Machine-learning estimates for materials that may not exist (not first-principles results):

crystal	method	result
film of CdBr2(0001) [P63mc] [4H polytype] on HfO2(110) [Pca21]	ML-r2SCAN+rVV10 with HSE06 band edges	conduction band lineup (CdBr2 measured from HfO2) -3.33 eV
film of Si(111) [Fd-3m] on YN(100) [Fm-3m]	ML-r2SCAN+rVV10 with HSE06 band edges	conduction band lineup (Si measured from YN) 0.76 eV
film of Ba2NF(01-12) [R-3m] on WSe2(0001) [P63/mmc]	ML-r2SCAN+rVV10 with HSE06 band edges	conduction band lineup (Ba2NF measured from WSe2) 1.05 eV
film of RbI(100) [Fm-3m] on RhF3(10-14) [R-3c]	ML-r2SCAN+rVV10 with HSE06 band edges	conduction band lineup (RbI measured from RhF3) 1.47 eV